Surrogate-model predictions

When rhombohedral HgIn (01-12) deposited on rhombohedral NaNO3 (10-11) is calculated with ML-predicted r2SCAN+rVV10 (remark: this method failed a lab check: work of separation), the ideal work of separation (W_sep) is 0.31 J/m^2. We ran ML-predicted r2SCAN+rVV10 on monoclinic NbSb2 (20-1) deposited on hexagonal GaS (0001) (remark: this method failed a lab check: work of separation) and found that its ideal work of separation (W_sep) is 0.25 J/m^2. We ran ML-predicted r2SCAN+rVV10 on β-KBiS2 (10-14) deposited on cubic ZrO2 (111) and found that its ideal work of separation (W_sep) is 0.49 J/m^2. We ran ML-predicted r2SCAN+rVV10 on L12 NbRh3 (100) deposited on C15 HfMo2 (111) and found that its ideal work of separation (W_sep) is 5.58 J/m^2.